Surrogate-model predictions

1. film of Pnma Pt2Ge3(100) on Pm-3n V3Sn(111): ML-r2SCAN+rVV10 work of separation 4.2 J m-2
2. film of P63mc GaN(0001)A on R-3m CsICl2(01-12): ML-r2SCAN+rVV10 work of separation 1 J m-2
3. film of Cmce KO(110) on Immm LiC(112): ML-r2SCAN+rVV10 work of separation 0.7 J m-2
4. film of Fm-3m PrH2(111) on P21/m TaS3(10-1): ML-r2SCAN+rVV10 work of separation 1.2 J m-2
5. film of R-3m RbLaO2(0001) on Cmcm InVO4(010): ML-r2SCAN+rVV10 work of separation 0.6 J m-2
6. film of P63/mmc Dy(0001) on Pm-3m TaIr3(110): ML-r2SCAN+rVV10 work of separation 4.7 J m-2
7. film of I4/mcm TiSb2(110) on I4/mmm NbPd3(112): ML-r2SCAN+rVV10 work of separation 2.9 J m-2
8. film of Fm-3m Au(110) on Fd-3m Mg2GeO4(110): ML-r2SCAN+rVV10 (remark: this method failed a lab check: work of separation) work of separation 1.4 J m-2